Estimated by a model fitted to DFT

Q: What does estimated DFT-HSE06 give for the C-In pair (C_P–In_Ga) in zinc blende GaP in F-43m?
A: The binding energy (positive if they attract) (between neutral defects) is 0.09 eV.

Task: estimate the surrogate DFT-HSE06 result for the In-Ni pair (In_W–Ni_W) in 2H-WSe₂ in P6₃/mmc.
Answer: binding energy (positive if they attract) (In_W(-2) + Ni_W(-1) → In_W–Ni_W(-3)) -0.56 eV